Machine-learning estimates, not calculations

cubic Sc2O3 in Ia-3, interstitial Be with Zr at a site normally held by Sc as its nearest neighbour / surrogate HSE06 (remark: shallow levels aren't counted) / +1/0 level, VBM-referenced: 5.07 eV
wurtzite AlN, O_N-Li_i complex / ML-HSE06 (remark: shallow levels aren't counted) / transition level above valence band (+2/0): 4.1 eV
orthorhombic Si2N2O, F-on-N substitution as a nearest neighbour of Fe on the Si sublattice / ML-HSE06 / equilibrium binding energy at the conduction band's bottom: -1.36 eV
ZnSe in F-43m, interstitially diffusing W in charge state +4, zinc-blende / estimated r2SCAN / migration energy: 1.42 eV
theta-Al2O3 in C2/m, Be_Al-Ti_Al complex / ML-estimated HSE06 / stabilization energy of the pair in Be_Al(-1) + Ti_Al(-1) → Be_Al–Ti_Al(-2): -0.35 eV
tetragonal SrTiO3 in I4/mcm, Y on Sr's site next to interstitial vanadium (V, which isn't a vacancy) / surrogate HSE06 / E_bind for (Y(Sr)-vanadiumᵢ)[1+] from Y(Sr)[1+] + vanadiumᵢ[0] (> 0 is attractive): 0.06 eV
rutile GeO2, single B atom replacing Ge as a nearest neighbour of a single C atom replacing O / ML-HSE06 / pair binding energy for a Fermi level at the valence band's top: 3.71 eV
silicon, nearest-neighbour pair of Na at an interstitial site and the Sb_Si substitutional defect / estimated HSE06 / binding energy (positive if they attract) (Sb_Si(+1) + Na_i(+1) + 2 e⁻ → Sb_Si–Na_i(0)): -0.05 eV